Surrogate-model predictions

formula & symmetry & case & functional & result \\
\hline
monoclinic ZrO2 & P21/c & Sc_Zr-V_Zr pair & ML-estimated HSE06 & charge-conserving binding energy for Sc_Zr(-1) + v_Zr(0) → Sc_Zr–v_Zr(-1) 0.22 eV \\
α-Al2O3 & R-3c & F_O-Nb_Al complex & ML-HSE06 & neutral complex dissociation energy 1.85 eV \\
monoclinic HfO2 & P21/c & Sc_Hf-Ni_i pair & ML-HSE06 & binding energy of the -3 complex -0.07 eV \\
HfSiO4 & I41/amd & Y at a site normally held by Hf paired with one Fe atom in an interstitial position at nearest-neighbour distance & ML-predicted HSE06 & binding energy of the complex formed via Y_Hf(-1) + Fe_i(+4) → Y_Hf–Fe_i(+3) 1.94 eV \\
Hf0.5Zr0.5O2 in hafnia's polar orthorhombic form, with Hf and Zr in alternate (001) planes & - & F on O's site next to Si on Zr's site & surrogate HSE06 & Fermi-level-dependent binding energy at the conduction band's bottom 1.1 eV \\
C & Fd-3m & Ni atom at an interstitial site beside a C interstitial & ML-HSE06 & binding energy when E_F lies at the conduction band's bottom 2.95 eV \\
anatase (TiO2) & - & nearest-neighbor pair of an extra, interstitial nitrogen atom and rhenium replacing a titanium atom & surrogate HSE06 & binding energy of the pair in charge state +1 0.63 eV \\
hexagonal La2O3 & - & P at a site normally held by O immediately neighbouring Cr at an interstitial site & ML-HSE06 & association energy for P_O(+5) + Cr_i(+2) → P_O–Cr_i(+7) -0.81 eV \\
hexagonal BN & - & tungsten atom occupying a boron site paired with interstitial hydrogen & ML-estimated HSE06 & binding energy (positive if they attract) (between neutral defects) 4.2 eV \\
2H-WS2 & P63/mmc & substitutional Mo on the W site adjacent to Mo at a site normally held by W & ML-predicted HSE06 & binding energy associated with Mo_W(0) + Mo_W(0) → Mo_W–Mo_W(0) -0.17 eV \\
rock-salt MgO & - & B_Mg substitution paired with a manganese atom at an interstitial site & surrogate HSE06 & binding energy of the pair in charge state 0 2.64 eV \\
quartz-type GeO2 & - & N_O-W_Ge pair & ML-predicted HSE06 & reaction energy gain for N_O(0) + W_Ge(+1) → N_O–W_Ge(+1) 2.45 eV \\